Estimated by a model fitted to DFT

TaIr3 (110) [Pm-3m]/Bi2MoO6 (120) [Pca21] by ML-estimated r2SCAN+rVV10 (remark: this method failed a lab check: work of separation) -> work of separation 1.96 J m-2
Pt2Ge3 (100) [Pnma]/PdHg (110) [P4/mmm] by ML-estimated r2SCAN+rVV10 -> work of separation 2.14 J m-2
N-ended Ta2N (0001) with a Zr (0001) overlayer by ML-estimated r2SCAN+rVV10 (remark: this method has passed no lab check, and failed one on pairs that react) -> work of separation 4.64 J m-2
Pm-3m NbIr3(100) on P4mm BaTiO3(100) by ML-estimated r2SCAN+rVV10 (remark: this method failed a lab check: work of separation) -> work of separation 3.65 J m-2
Mo2B (101) [I4/mcm]/Pd (111) [Fm-3m] by ML-estimated r2SCAN+rVV10 -> work of separation 4.65 J m-2
IrSi (011) [Pnma]/TlBiS2 (0001) [R-3m] by ML-estimated r2SCAN+rVV10 (remark: this method failed a lab check: work of separation) -> work of separation 0.54 J m-2
LaZn (110) [Pm-3m]/TiRe (110) [Pm-3m] by ML-estimated r2SCAN+rVV10 -> work of separation 3.17 J m-2
PbSe (100) [Fm-3m]/KLaO2 (0001) [R-3m] by ML-estimated r2SCAN+rVV10 -> work of separation 0.27 J m-2
TiS2 (0001) [P-3m1]/BaHfN2 (001) [P4/nmm] by ML-estimated r2SCAN+rVV10 -> work of separation 0.97 J m-2
Nb3S4 (11-20) [P63/m]/CaBr2 (100) [Pnnm] by ML-estimated r2SCAN+rVV10 (remark: this method failed a lab check: work of separation) -> work of separation 0.57 J m-2
ScPt (110) [Pm-3m]/Nb2Se (001) [C2/m] by ML-estimated r2SCAN+rVV10 -> work of separation 1.64 J m-2
Sb2Se3 (100) [Pnma]/CuInSe2 (110) [I-42d] by ML-estimated r2SCAN+rVV10 -> work of separation 0.32 J m-2